Estimated by a model fitted to DFT

When Pm-3m ScRh3(110) on F-43m CuCl(100) is calculated with ML-estimated r2SCAN+rVV10 (remark: this method failed a lab check: work of separation), the work of separation is 2.29 J/m².
We ran ML-estimated r2SCAN+rVV10 on Pd4Se(001) (P-421c) on VTc(110) (Pm-3m) and found that its work of separation is 4.51 J/m².
We ran ML-estimated r2SCAN+rVV10 on P4/mmm TiAl(001) on Cmcm ScGe2(021) and found that its work of separation is 3.57 J/m².
We ran ML-estimated r2SCAN+rVV10 on V(100) (Im-3m) on SrN6(001) (Fddd) (remark: this method failed a lab check: work of separation) and found that its work of separation is 4.02 J/m².
We ran ML-estimated r2SCAN+rVV10 on ZrRh3(110) (Pm-3m) on Nb3Al2C(110) (P4132) and found that its work of separation is 5.1 J/m².
We ran ML-estimated r2SCAN+rVV10 on Fm-3m PaN(111) on Pm-3m VTc(110) and found that its work of separation is 4.35 J/m².
We ran ML-estimated r2SCAN+rVV10 on ScGe2(001) (Cmcm) on Os(0001) (P63/mmc) and found that its work of separation is 3.69 J/m².
We ran ML-estimated r2SCAN+rVV10 on Ta2B(101) (I4/mcm) on CdTe(111)A (F-43m) (remark: this method failed a lab check: work of separation) and found that its work of separation is 1.95 J/m².
When P-43m Cu3VS4(110) on Fm-3m Li2Se(110) is calculated with ML-estimated r2SCAN+rVV10, the work of separation is 0.82 J/m².
When Ni3P(101) (I-4) on WC(10-11) (P-6m2) is calculated with ML-estimated r2SCAN+rVV10, the work of separation is 4 J/m².
When Ni3B(010) (Pnma) on ScAlO3(110) (Pnma) is calculated with ML-estimated r2SCAN+rVV10 (remark: this method failed a lab check: work of separation), the work of separation is 1.84 J/m².
We ran ML-estimated r2SCAN+rVV10 on Pr(0001) (P63/mmc) on MoO2(100) (P21/c) and found that its work of separation is 2.78 J/m².
When NbB(010) (Cmcm) on ZnPtF6(01-12) (R-3) is calculated with ML-estimated r2SCAN+rVV10 (remark: this method failed a lab check: work of separation), the work of separation is 4.83 J/m².
We ran ML-estimated r2SCAN+rVV10 on Rh(111) (Fm-3m) on Sr2PdO3(001) (Immm) (remark: this method failed a lab check: work of separation) and found that its work of separation is 1.1 J/m².
When Pd7Se2(001) (P21/c) on LiF(100) (Fm-3m) is calculated with ML-estimated r2SCAN+rVV10 (remark: this method failed a lab check: work of separation), the work of separation is 0.38 J/m².
We ran ML-estimated r2SCAN+rVV10 on FeRh(100) (Pm-3m) on InGaAs2(100) (P-4m2) [zincblende (110)] (remark: this method failed a lab check: work of separation) and found that its work of separation is 2.33 J/m².
When YSi2(11-20) (P6/mmm) on CuBr(110) (F-43m) is calculated with ML-estimated r2SCAN+rVV10 (remark: this method failed a lab check: work of separation), the work of separation is 1 J/m².
We ran ML-estimated r2SCAN+rVV10 on P63/mmc Ru(0001) on Pmmm KAuO2(001) (remark: this method failed a lab check: work of separation) and found that its work of separation is 0.46 J/m².
We ran ML-estimated r2SCAN+rVV10 on YCu5(10-10) (P6/mmm) on GaF3(0001) (R-3c) (remark: this method failed a lab check: work of separation) and found that its work of separation is 2.75 J/m².
We ran ML-estimated r2SCAN+rVV10 on WC(11-20) (P-6m2) on PdSi(011) (Pnma) and found that its work of separation is 3.04 J/m².
We ran ML-estimated r2SCAN+rVV10 on NbC(100) (Fm-3m) on CaMoO4(001) (I41/a) (remark: this method failed a lab check: work of separation) and found that its work of separation is 0.8 J/m².
We ran ML-estimated r2SCAN+rVV10 on P-3m1 MgAl2C2(0001) on P-3m1 CaMg2As2(0001) and found that its work of separation is 0.81 J/m².
We ran ML-estimated r2SCAN+rVV10 on Sb2S3(101) (Pnma) on Si3Ge(110) (P-4m2) [diamond structure (100)] and found that its work of separation is 0.84 J/m².
We ran ML-estimated r2SCAN+rVV10 on TiNiSn(110) (F-43m) on Cu2SiS3(010) (Cc) and found that its work of separation is 1.99 J/m².
When TiW(100) (Fd-3m) [bcc (100)] on V5Si3(110) (I4/mcm) is calculated with ML-estimated r2SCAN+rVV10, the work of separation is 5.22 J/m².
When Zn2V2O7(021) (C2/m) on BaF2(110) (Fm-3m) is calculated with ML-estimated r2SCAN+rVV10, the work of separation is 0.48 J/m².
When NbO(100) (Pm-3m) on V3B4(110) (Immm) is calculated with ML-estimated r2SCAN+rVV10, the work of separation is 5 J/m².
We ran ML-estimated r2SCAN+rVV10 on Ag(110) (Fm-3m) on Bi(01-12) (R-3m) and found that its work of separation is 1.25 J/m².
When La2O2Te(103) (I4/mmm) on LaCuOSe(100) (P4/nmm) is calculated with ML-estimated r2SCAN+rVV10, the work of separation is 0.97 J/m².
When ZrTe3(10-1) (P21/m) on SrCN2(01-12) (R-3m) is calculated with ML-estimated r2SCAN+rVV10 (remark: this method failed a lab check: work of separation), the work of separation is 0.5 J/m².
We ran ML-estimated r2SCAN+rVV10 on AlP(111)B (F-43m) on CaZn2P2(0001) (P-3m1) and found that its work of separation is 0.83 J/m².
When Pd2Si(10-10) (P-62m) on Zr2Si(101) (I4/mcm) is calculated with ML-estimated r2SCAN+rVV10, the work of separation is 3.62 J/m².